Neural-network predictions for real and hypothetical materials.

At the ML-r²SCAN level, HfAuIn (F-43m) (remark: without LO-TO splitting) shows a maximum zone-center phonon frequency (no LO-TO splitting) of 159 cm⁻¹.
At the ML-r2SCAN+rVV10 level, As1 Bi3 Se6 (P2_1/m, No. 11) (remark: without LO-TO splitting) shows a maximum zone-center phonon frequency (no LO-TO splitting) of 223 cm⁻¹.
At the ML-r²SCAN level, La3Zn2CdIn5S15 (P-1) (remark: without LO-TO splitting) shows a maximum zone-center phonon frequency (no LO-TO splitting) of 361 cm⁻¹.
At the ML-r²SCAN level, Al1 Nb1 O4 (C2/m, No. 12) (remark: without LO-TO splitting) shows a maximum zone-center phonon frequency (no LO-TO splitting) of 952 cm⁻¹.
At the ML-r2SCAN+rVV10 level, Ac1 Ca6 Cs1 Se6 Si1 Te4 (P1, No. 1) (remark: without LO-TO splitting) shows a maximum zone-center phonon frequency (no LO-TO splitting) of 368 cm⁻¹.
According to ML-r²SCAN, Dy2 Hg1 O4 (C2/m, No. 12) (remark: without LO-TO splitting) has a maximum zone-center phonon frequency (no LO-TO splitting) of 686 cm⁻¹.
At the ML-r2SCAN+rVV10 level, Ca1 Fe1 Sb1 (P6_3/mmc, No. 194) (remark: without LO-TO splitting) shows a maximum zone-center phonon frequency (no LO-TO splitting) of 245 cm⁻¹.
According to ML-r2SCAN+U, As1 Cs1 Cu2 O4 (I-42d, No. 122) (remark: without LO-TO splitting) has a maximum zone-center phonon frequency (no LO-TO splitting) of 829 cm⁻¹.
At the ML-r2SCAN+U level, Ca2 Co2 Dy1 Nb1 O9 (P2_1/c, No. 14) (remark: without LO-TO splitting) shows a maximum zone-center phonon frequency (no LO-TO splitting) of 789 cm⁻¹.
At the ML-r2SCAN+U level, Ni7Al16SnO32 (Cm) (remark: without LO-TO splitting) shows a maximum zone-center phonon frequency (no LO-TO splitting) of 842 cm⁻¹.
According to ML-r²SCAN, EuCoOS (P63mc) (remark: without LO-TO splitting) has a maximum zone-center phonon frequency (no LO-TO splitting) of 537 cm⁻¹.
According to ML-r2SCAN+U, Cr2 Li1 O6 (P-1, No. 2) (remark: without LO-TO splitting) has a maximum zone-center phonon frequency (no LO-TO splitting) of 1029 cm⁻¹.
At the ML-r²SCAN level, La2 O7 Th2 (R32, No. 155) (remark: without LO-TO splitting) shows a maximum zone-center phonon frequency (no LO-TO splitting) of 579 cm⁻¹.
According to ML-r²SCAN, Cu1 K1 Ni3 Zr1 (Cmcm, No. 63) (remark: without LO-TO splitting) has a maximum zone-center phonon frequency (no LO-TO splitting) of 288 cm⁻¹.
At the ML-r2SCAN+rVV10 level, In3 S9 Tl4 (Pmn2_1, No. 31) (remark: without LO-TO splitting) shows a maximum zone-center phonon frequency (no LO-TO splitting) of 341 cm⁻¹.
According to ML-r2SCAN+rVV10, Lu3 Sb4 Si3 (I-43d, No. 220) (remark: without LO-TO splitting) has a maximum zone-center phonon frequency (no LO-TO splitting) of 364 cm⁻¹.
At the ML-r2SCAN+rVV10 level, Br2 Cl6 Ge1 Na4 Sn1 (P1, No. 1) (remark: without LO-TO splitting) shows a maximum zone-center phonon frequency (no LO-TO splitting) of 245 cm⁻¹.
At the ML-HSE06 level, Li2ZrO3 (R-3c) (remark: without LO-TO splitting) shows a maximum zone-center phonon frequency (no LO-TO splitting) of 708 cm⁻¹.
According to ML-r²SCAN, Cd1 F8 Hf1 Li2 (I-4, No. 82) (remark: without LO-TO splitting) has a maximum zone-center phonon frequency (no LO-TO splitting) of 554 cm⁻¹.
According to ML-r²SCAN, Cu2 La1 Si2 (P4/mmm, No. 123) (remark: without LO-TO splitting) has a maximum zone-center phonon frequency (no LO-TO splitting) of 378 cm⁻¹.
At the ML-r²SCAN level, TlPtRhS4 (P21/m) (remark: without LO-TO splitting) shows a maximum zone-center phonon frequency (no LO-TO splitting) of 390 cm⁻¹.
At the ML-r2SCAN+rVV10 level, Bi3 Cs1 Rb2 Te6 (R-3m, No. 166) (remark: without LO-TO splitting) shows a maximum zone-center phonon frequency (no LO-TO splitting) of 138 cm⁻¹.
At the ML-r²SCAN level, Ga1 H4 K1 (P2_12_12_1, No. 19) (remark: without LO-TO splitting) shows a maximum zone-center phonon frequency (no LO-TO splitting) of 1870 cm⁻¹.
At the ML-r2SCAN+U level, FeLaTeO6 (P42nm) (remark: without LO-TO splitting) shows a maximum zone-center phonon frequency (no LO-TO splitting) of 755 cm⁻¹.
According to ML-PBEsol+U, ThSi3O8 (C2/m) (remark: without LO-TO splitting) has a maximum zone-center phonon frequency (no LO-TO splitting) of 1095 cm⁻¹.
According to ML-r2SCAN+rVV10, Bi2 Mg1 S2 Se2 (P6_3mc, No. 186) (remark: without LO-TO splitting) has a maximum zone-center phonon frequency (no LO-TO splitting) of 308 cm⁻¹.
At the ML-r2SCAN+U level, Cl6 Ga2 I2 Mn1 (P-1, No. 2) (remark: without LO-TO splitting) shows a maximum zone-center phonon frequency (no LO-TO splitting) of 367 cm⁻¹.
At the ML-r²SCAN level, Ca1 Sn5 (P6/mmm, No. 191) (remark: without LO-TO splitting) shows a maximum zone-center phonon frequency (no LO-TO splitting) of 165 cm⁻¹.
According to ML-r2SCAN+U+rVV10, Al1 Cl3 (C2/m, No. 12) (remark: without LO-TO splitting) has a maximum zone-center phonon frequency (no LO-TO splitting) of 439 cm⁻¹.
According to ML-r2SCAN+U, Cu1 Gd1 O6 Sc1 Ti1 (Pc, No. 7) (remark: without LO-TO splitting) has a maximum zone-center phonon frequency (no LO-TO splitting) of 740 cm⁻¹.
According to ML-PBEsol+U, Bi2 Ga1 O6 Sc1 (P2_1/c, No. 14) (remark: without LO-TO splitting) has a maximum zone-center phonon frequency (no LO-TO splitting) of 617 cm⁻¹.
According to ML-r2SCAN+rVV10, Ba1 Cl2 F8 (I-4, No. 82) (remark: without LO-TO splitting) has a maximum zone-center phonon frequency (no LO-TO splitting) of 632 cm⁻¹.